Calculated results with some random noise added

approximate HSE06 predicts that substitutional barium on the hafnium sublattice paired with interstitial fluorine in monoclinic HfO2 (P21/c) (remark: Ba_Hf–F_i can rearrange into a lower defect; the host may rearrange around Ba_Hf(0); the host may rearrange around F_i(0); F_i can rearrange into a lower defect) has a binding energy with pair and constituents neutral of 1.5 eV.